Approximate values from a learned model for real and hypothetical materials.

compound, space group, system, method, result
AgMg(110)–Pb-ended PbTiO3(100) (tetragonal perovskite type) interface, -, -, ML-r2SCAN+rVV10, spacing 2.5 Å
Ti6N5, #12, -, ML-r2SCAN, permittivity at 633 nm (ε2) 21
Ti3IrIn2N, Fd-3m, -, ML-r2SCAN, formation energy with spin-orbit coupling -0.8 eV/atom
Cl3In, #87, -, ML-r2SCAN+rVV10, volume 27 Å³ per atom
NaLiB2C2, #187, for T = 300 K, ML-r2SCAN, lattice thermal conductivity in 100 nm grains 36 W/(m K)
Ba6CoN2, #72, -, ML-r2SCAN+rVV10, mean interband ε2 from 800 to 2500 nm 12
La5MgZn2, #55, -, ML-r2SCAN, interband ε2 (0.75 eV) 61
La2C2In, #15, -, ML-r2SCAN, mean interband ε2 from 800 to 2500 nm 22
Sr2V2O7, C2/m, -, ML-r2SCAN + spin-orbit coupling, r2SCAN gap with the coupling 3.7 eV
HfSbS, Immm, -, ML-r2SCAN, mean interband ε2 from 800 to 2500 nm 13
MgZn3O4, #156, phosphorus interstitial, "ML-r2SCAN, against HSE06's band edges", "defect's deepest level, from the nearer band edge 1.3 eV"
MnInGe, #129, -, ML-r2SCAN, interband ε2 (0.75 eV) 37
LaAg4Ga2, Cmmm, -, ML-r2SCAN, net moment 0.00 μB per atom
SrZnF5, #15, -, ML-r2SCAN, cohesive energy 3.9 eV/atom
Na2CdSnS4, #7, -, ML-r2SCAN+rVV10 shifted to the HSE06 gap, efficiency of an ideal solar cell 0.5 μm thick by direct absorption 4 %
Ru3IrO8, #71, -, ML-r2SCAN, vibrational free energy (50 K) 79 meV/atom